Machine-learning estimates, not calculations

2H-WSe2, Ca_W-O_Se complex
functional: ML-estimated HSE06
binding energy for Ca_W(-2) + O_Se(0) → Ca_W–O_Se(-2): 0.91 eV

tungstenite (WS2) in P63/mmc, nearest-neighbor pair of a carbon atom at an interstitial site and a molybdenum atom occupying a tungsten site
functional: ML-HSE06
binding energy (positive if they attract) (Mo_W(0) + C_i(+2) → Mo_W–C_i(+2)): 0.11 eV

HfZrO4 in Pc, Ga on the Hf sublattice in the first coordination shell of the K-on-Zr substitution, an ordered alloy
functional: ML-estimated HSE06
reaction energy gain for Ga_Hf(-1) + K_Zr(0) → Ga_Hf–K_Zr(-1): 1.26 eV

wurtzite GaN, Ni occupying one Ga site and one Mn atom in place of a host Ga atom side by side
functional: estimated HSE06
binding energy (positive if they attract) (Fermi level at mid-gap): 0.2 eV

m-HfO2, N on the O sublattice immediately neighbouring a vacancy left by a missing Hf atom
functional: ML-HSE06
binding energy (positive if they attract) (N_O(-1) + v_Hf(-1) → N_O–v_Hf(-2)): 2.39 eV

zinc-blende InP in F-43m, Si_In-Mn_i complex
functional: ML-HSE06
complex binding energy with E_F at the valence band's top: -0.58 eV

alpha-quartz GeO2, substitutional arsenic on the germanium sublattice paired with a Mn_Ge substitution
functional: ML-estimated HSE06
binding energy for E_F pinned at the host's own trapped hole's level: -0.5 eV

litharge-type SnO, extra, interstitial Fe atom beside Ga on the Sn site
functional: ML-HSE06
binding energy (positive if they attract) (Fermi level at mid-gap): 0.96 eV